Machine-learning estimates, not calculations

compound	symmetry	case	theory	remark	result
wurtzite AlN	P63mc	single C atom replacing N paired with one La atom in place of a host Al atom at nearest-neighbour distance	estimated HSE06	shallow levels aren't counted	+4/+3 ionization level above the VBM 0.42 eV
Al2O3	-	C_int^+2, θ-phase	surrogate HSE06	-	hopping barrier for long-range diffusion 1.45 eV
Hf0.5Zr0.5O2 in hafnia's polar orthorhombic form, with Hf and Zr in alternate (001) planes	-	nearest-neighbor pair of Li on the Hf site and In on the Hf site	surrogate HSE06	-	binding energy (positive if they attract) (In_Hf(-1) + Li_Hf(0) → In_Hf–Li_Hf(-1)) 0.59 eV
zircon-type HfSiO4	-	P occupying one Si site as a nearest neighbour of a single Al atom replacing Hf	ML-predicted HSE06	-	binding energy at E_F = the conduction band's bottom -1.14 eV
quartz-type GeO2	-	1NN complex of substitutional Si on the O site with Ti occupying one Ge site	surrogate HSE06	-	defect-pair binding energy for Si_O(0) + Ti_Ge(0) → Si_O–Ti_Ge(0) 0.1 eV
α-GaN	-	W dopant on a Ga site next to vanadium in an interstitial position	estimated HSE06 hybrid DFT	-	binding energy of the complex (> 0 is attractive) for W<sub>Ga</sub><sup>•</sup> + vanadium<sub>i</sub><sup>•</sup> -> (W<sub>Ga</sub>–vanadium<sub>i</sub>)<sup>••</sup> 0.44 eV
monoclinic HfO2	-	extra F atom between lattice sites next to one Mo atom in place of a host Hf atom	ML-predicted HSE06	shallow levels aren't counted	transition level above valence band (+1/0) 2.79 eV
zinc-blende ZnSe	-	substitutional Sn on the Zn sublattice diffusing with a Zn vacancy, q = -2	ML-estimated HSE06	-	migration barrier 1.74 eV
monoclinic ZrO2	P21/c, monoclinic	interstitial vanadium diffusion, charge state +3	surrogate DFT-HSE06	-	migration barrier 2.32 eV
SiGe, ordered as zinc blende (the real alloy is random)	-	As_Ge substitutional defect with the K_i defect as its nearest neighbour	ML-estimated HSE06	-	pair binding energy at total charge +2 -0.31 eV
ZnS	F-43m	F(S) diffusing via V(S) carrying total charge +3, zinc-blende	estimated HSE06	-	migration energy 1.64 eV
anatase TiO2	-	complex of molybdenum on the titanium site and a silicon atom occupying an oxygen site	ML-predicted HSE06	shallow levels aren't counted	transition level below conduction band (+8/+6) 1.61 eV
wurtzite ZnO	-	nearest-neighbour pair of substitutional As on the O site and the Fe-on-Zn substitution	ML-HSE06	shallow levels aren't counted	ε(+3/+2) above the valence band maximum 0.08 eV
romarchite (SnO)	-	Sn atom at an interstitial site beside Be substituting for Sn	estimated HSE06	shallow levels aren't counted	transition level for +1/0 relative to the VBM 0.07 eV
alpha-quartz SiO2	P3221	Ga_O substitutional defect and the Ca_Si substitutional defect side by side	ML-estimated HSE06	shallow levels aren't counted	energy of the -1/-2 transition above the valence band top 6.36 eV
β-Ga2O3	-	Y atom occupying a Ga site beside Ca in place of one Ga atom	ML-predicted HSE06	shallow levels aren't counted	location of ε(+1/0) above the valence band edge 0.55 eV